1. HfRh4In3 [P4/mmm]: ML-DFT-HSE06 predicted band gap 0.00 eV